# Neural-network predictions (not calculations)

## CeAgBaS3 (Cmcm, no. 63)
ML-r2SCAN+rVV10 results
magnetisation: 0.08 T

## Bi4InMg2Ca6Ba3 (Fdd2, no. 43)
ML-r²SCAN results
interband ε2 (1 eV): 12

## MoThNa2O6 (Pna21, no. 33), 300 K
ML-r²SCAN results
frequency below which heat is carried (90%): 218 cm-1

## TiCa2O4 (Pnma, no. 62)
ML-r²SCAN results
distance to the next conduction band: 0.1 eV

## ZnAl2Nd2Ge3O13 (P-1, no. 2)
ML-r²SCAN results
remark: 4f levels left out
estimated least direct gap slope with log volume: -4.0 eV

## Al2Ho6SiS14 (P3, no. 143)
ML-r2SCAN shifted to the HSE06 gap results
direct absorption at 589 nm: 0 per μm

## CuBr2F12 (P-1, no. 2)
ML-r2SCAN+rVV10 results
elastic constant (C33): 34 GPa

## C2O2N2Br2 (P-31m, no. 162)
ML-r2SCAN + SOC results
conduction spin splitting: 0 meV

## Na2UP2O8 (P-3, no. 147)
ML-r2SCAN+U shifted to the HSE06 gap results
efficiency of an ideal solar cell 0.5 μm thick by direct absorption: 0 %

## Zr4CaSr3F24 (P21/m, no. 11)
ML-GW (G₀W₀@r2SCAN) results
estimated band gap with spin-orbit coupling: 9.0 eV

## U(PS4)Cl (Cmcm)
ML-r2SCAN+U and HSE06 results
reflectance below the gap: 0.14

## CuBe4O4F (P-3m1)
ML-r2SCAN+U results
minimum lattice thermal conductivity: 2.6 W/(m K)